Surrogate-model predictions

P6$_{3}$/mmc Sr (10-11) on top of R-3m RbHoSe$_{2}$ (10-11) was studied in ML-r2SCAN+rVV10 (remark: this method failed a lab check: work of separation), where its separation work equals 0.9 J/m2.
Within ML-r2SCAN+rVV10, Fm-3m Co$_{2}$MnSi (110) on top of P-3m1 MgBr$_{2}$ (0001) (remark: this method failed a lab check: work of separation) is found to have a separation work of 0.28 J/m2.
Fm-3m Pd (100) on top of P2$_{1}$/c Co$_{2}$Al$_{9}$ (001) was studied in ML-r2SCAN+rVV10, where its separation work equals 4.88 J/m2.
the cubic Cs2PtCl6 (111)/orthorhombic Cu2MgSiS4 (010) interface was studied in ML-r2SCAN+rVV10, where its separation work equals 0.27 J/m2.